{"compound": "cadmium pyrotantalate", "space_group": "I4mm", "method": "ML-r²SCAN", "compression modulus [GPa]": 176}
{"compound": "Nd₂PtO₄ (neodymium platinum oxide)", "space_group": "I4/mmm", "system": "Pt–Nd exchange defect, charge: 0", "method": "ML-r²SCAN", "swap energy ΔE_swap for two nearby atoms [eV]": 4.51}
{"compound": "crystalline NbYC₂ gate on Al₂O₃", "method": "ML-r²SCAN", "remark": "a learned potential made the glass; this method failed a lab check", "effective work function (EWF) [eV]": 3.70}
{"compound": "Fe₃Zr₃Si₂B", "space_group": "P6̄2m", "method": "ML-r²SCAN", "E_f [eV per atom]": -0.61}
{"compound": "W₃Zn gate on Al₂O₃", "method": "ML-r²SCAN", "remark": "a learned potential made the glass; this method failed a lab check", "effective work function (EWF) [eV]": 4.04}
{"compound": "SrGeN₂", "space_group": "P2₁/c", "system": "selenium at the nitrogen position", "method": "ML-r2SCAN with HSE06 band edges", "remark": "further charges may be stable", "trap level E_t − E_v (1+/0) [eV]": 2.55}
{"compound": "NbS3O9", "space_group": "Cc", "method": "ML-HSE06", "predicted VBM–CBM gap [eV]": 1.87}
{"compound": "Pt(001) deposited on Nb₂C(011̄1) (anti-CdI2 type)", "method": "ML-r2SCAN+rVV10", "remark": "this method failed a lab check", "interface separation energy [J m⁻²]": 4.92}
{"compound": "MnPd₄Ag intermetallic", "space_group": "I4/mcm", "method": "ML-PBEsol + SOC", "intrinsic resistivity at 300 K [uOhm cm]": 10.1}
{"compound": "Co₄Al₃Ge (cobalt aluminum germanide)", "space_group": "Im3̄m", "system": "(100)-oriented surface", "method": "ML-RPBE", "RPBE-calculated oxygen adsorption energy ΔE_O* [eV]": -0.94}
{"compound": "Zn₃Cd₂Se₃S₂", "space_group": "Cmc2₁", "method": "ML-r²SCAN", "E_f [eV per atom]": -0.85}
{"compound": "Sr₂Ge₅N₈", "space_group": "Cc", "method": "ML-r²SCAN", "effective mass (holes) [m_0]": 3.17}